# Properties predicted by machine learning for known or invented materials (not simulated directly)

When the Cu(001)–wurtzite-type BeO(11−20) interface is calculated with ML-r2SCAN+rVV10 with HSE06 band edges, the Schottky barrier Φn is 4.98 eV. We ran ML-r2SCAN+rVV10 with HSE06 band edges on the Sb(0001)–scheelite-type LiYF₄(101) interface and found that its Schottky barrier Φn is 4.47 eV. When the Cd(0001)–scheelite-type HfGeO₄(112) interface is calculated with ML-r2SCAN+rVV10 with HSE06 band edges, the Schottky barrier Φn is 2.77 eV. When Zr(0001) on Li2O(111) (antifluorite structure) is calculated with ML-r2SCAN+rVV10 with HSE06 band edges, the Schottky barrier Φn is 3.88 eV. When the Tl(0001)–Mg-terminated cubic perovskite-type KMgF₃(001) interface is calculated with ML-r2SCAN+rVV10 with HSE06 band edges, the Schottky barrier Φn is 4.08 eV. When Bi(0001) on Sc2Si2O7(111) (thortveitite structure) is calculated with ML-r2SCAN+rVV10 with HSE06 band edges, the Schottky barrier Φn is 2.41 eV. When the Os(0001)–TiO₂(101) (anatase type) interface is calculated with ML-r2SCAN+rVV10 with HSE06 band edges, the Schottky barrier Φn is 0.32 eV. When the W(110)–SiC(110) (zinc blende type) interface is calculated with ML-r2SCAN+rVV10 with HSE06 band edges, the Schottky barrier Φn is 0.52 eV. We ran ML-r2SCAN+rVV10 with HSE06 band edges on the TiAl(101)–Ga₂O₃(010) (β-gallia type) interface and found that its Schottky barrier Φn is 0.39 eV. We ran ML-r2SCAN+rVV10 with HSE06 band edges on the Cu(001)–Ti-terminated orthorhombic perovskite-type CaTiO₃(010) interface and found that its Schottky barrier Φn is 0.37 eV. We ran ML-r2SCAN+rVV10 with HSE06 band edges on Sn(100) on YTaO4(010) (M′-fergusonite structure) and found that its Schottky barrier Φn is 1.17 eV. When the Tl(0001)–fluorite-type CaF₂(111) interface is calculated with ML-r2SCAN+rVV10 with HSE06 band edges, the Schottky barrier Φn is 3.21 eV. We ran ML-r2SCAN+rVV10 with HSE06 band edges on Pt(001) on ZnO(11−20) (wurtzite structure) and found that its Schottky barrier Φn is 0.57 eV. When the Sb(0001)–Sr-terminated orthorhombic perovskite-type SrHfO₃(101) interface is calculated with ML-r2SCAN+rVV10 with HSE06 band edges, the Schottky barrier Φn is 3.75 eV. We ran ML-r2SCAN+rVV10 with HSE06 band edges on the Al(111)–wolframite-type InTaO₄(−111) interface and found that its Schottky barrier Φn is 1.34 eV. When Cu(111) on LaScO3(010) (orthorhombic perovskite structure) is calculated with ML-r2SCAN+rVV10 with HSE06 band edges, the Schottky barrier Φn is 3.28 eV.